{"formula": "Pt3Sn(111)/antifluorite-type Li2O(110) stack", "xc": "ML-r2SCAN+rVV10 with HSE06 band edges", "ΦBn [eV]": 4.00}
{"formula": "Sb(0001)/orthorhombic perovskite-type LaScO3(001) stack", "xc": "ML-r2SCAN+rVV10 with HSE06 band edges", "ΦBn [eV]": 3.31}
{"formula": "Cu(001) on BaO(110) (rock salt structure)", "xc": "ML-r2SCAN+rVV10 with HSE06 band edges", "ΦBn [eV]": 0.76}
{"formula": "Pd(111) on TiO2(110) (rutile structure)", "xc": "ML-r2SCAN+rVV10 with HSE06 band edges", "ΦBn [eV]": 0.70}
{"formula": "Be(0001)/β-YF3-type YF3(010) stack", "xc": "ML-r2SCAN+rVV10 with HSE06 band edges", "ΦBn [eV]": 4.01}
{"formula": "Au(111)/bismite-type Bi2O3(010) stack", "xc": "ML-r2SCAN+rVV10 with HSE06 band edges", "ΦBn [eV]": 1.80}
{"formula": "Au(111) on ZnWO4(010) (wolframite structure)", "xc": "ML-r2SCAN+rVV10 with HSE06 band edges", "ΦBn [eV]": 1.33}
{"formula": "W(110)/scheelite-type PbWO4(001) stack", "xc": "ML-r2SCAN+rVV10 with HSE06 band edges", "ΦBn [eV]": 1.51}